Surrogate-model predictions

Within ML-predicted HSE06, Be on C's site next to Pt on Si's site in 3C-SiC in F-43m is found to have a binding energy (positive if they attract) (Be_C(-1) + Pt_Si(0) → Be_C–Pt_Si(-1)) of 2.01 eV.
S migration by the interstitial mechanism in HfO2 in Pca21 (polar orthorhombic, charge 0) was studied in ML-predicted r2SCAN, where its rate-limiting migration barrier equals 0.97 eV.
Within estimated HSE06, an extra S atom between lattice sites directly beside Ag at a site normally held by Mo in 2H-MoS2 in P63/mmc is found to have a fixed-charge binding energy for Ag_Mo(0) + S_i(0) → Ag_Mo–S_i(0) of 1.68 eV.
Within ML-r2SCAN, interstitial Ag atoms carrying total charge 0 in ZrO2 (monoclinic) is found to have a migration barrier of 2.01 eV.
The first-neighbour pair formed by substitutional Li on the Si site and C substituting for N in β-Si3N4 was studied in ML-predicted HSE06, where its energy gain upon C_N(-1) + Li_Si(-3) → C_N–Li_Si(-4) equals -2.31 eV.
Within surrogate HSE06, a complex of substitutional P on the Ga sublattice and a Li atom at an interstitial site in wurtzite GaN in P63mc (remark: shallow levels aren't counted) is found to have a ε(+3/+1) − E_V of 2.27 eV.
Within surrogate HSE06, a complex of Hf on the Sn site and In substituting for Sn in rutile SnO2 (remark: shallow levels aren't counted) is found to have a ε(+1/0) measured down from the conduction band edge of 2.59 eV.
C interstitial [-2] in Ga2O3 (β-phase) was studied in ML-predicted HSE06, where its long-range migration barrier equals 1.59 eV.